Surrogate-model predictions

formula, functional, remark, work of separation [J/m²]
AlTi4N3(0001)/InAs(100), ML-estimated r2SCAN+rVV10, this method failed a lab check: work of separation, 3.29
ScPt3(100)/hexagonal NbN(10-10), ML-estimated r2SCAN+rVV10, -, 3.41
Cu3Al(100)/Ti3InN(111), ML-estimated r2SCAN+rVV10, -, 3.23
BaPd(010)/CdSnAs2(110), ML-estimated r2SCAN+rVV10, this method failed a lab check: work of separation, 1.19